Estimated by a model fitted to DFT

* TaNi₂(110) on an Yb(111) substrate: ML-estimated r2SCAN+rVV10 work of separation W_sep 2.9 J/m^2
* TaN(10-10) [P-6m2] on a hexagonal YSi₂(10-10) substrate: ML-estimated r2SCAN+rVV10 work of separation W_sep 1.49 J/m^2
* YZn(110) on a CuAu₃(110) substrate: ML-estimated r2SCAN+rVV10 work of separation W_sep 3.38 J/m^2
* Fm-3m Pt(110) on Fddd SrN6(011): ML-estimated r2SCAN+rVV10 (remark: this method failed a lab check: work of separation) work of separation W_sep 1.02 J/m^2
* LaNi₂(100) on a VTc(111) substrate: ML-estimated r2SCAN+rVV10 work of separation W_sep 3.7 J/m^2
* body-centered cubic W(110) on a trigonal La₂O₃(0001) substrate: ML-estimated r2SCAN+rVV10 (remark: this method failed a lab check: work of separation) work of separation W_sep 1.6 J/m^2
* Cu₃Au(111) on a TaSi₂(0001) substrate: ML-estimated r2SCAN+rVV10 work of separation W_sep 3.45 J/m^2
* LaRh(010) on a TmTl(100) substrate: ML-estimated r2SCAN+rVV10 work of separation W_sep 2.01 J/m^2
* Pd(110) on a BaSiN₂(010) substrate: ML-estimated r2SCAN+rVV10 (remark: this method failed a lab check: work of separation) work of separation W_sep 1.21 J/m^2
* P63/mmc Zr2InN(0001) on P-3m1 PtTe2(0001): ML-estimated r2SCAN+rVV10 work of separation W_sep 2.39 J/m^2
* ZrSi₂(021) on a Ni₃Sn₄(001) substrate: ML-estimated r2SCAN+rVV10 work of separation W_sep 1.99 J/m^2
* Ta₅N₆(0001) on a BeF₂(10-10) substrate: ML-estimated r2SCAN+rVV10 (remark: this method failed a lab check: work of separation) work of separation W_sep 1.52 J/m^2
* PrMg₂(110) on a Rh(100) substrate: ML-estimated r2SCAN+rVV10 work of separation W_sep 4.21 J/m^2
* Na(110) on a CuAl₂(211) substrate: ML-estimated r2SCAN+rVV10 work of separation W_sep 1.17 J/m^2
* RuO₂(100) on a NdZn(110) substrate: ML-estimated r2SCAN+rVV10 work of separation W_sep 3.95 J/m^2
* Ba₂NF(0001) on a RbHoO₂(10-14) substrate: ML-estimated r2SCAN+rVV10 work of separation W_sep 0.6 J/m^2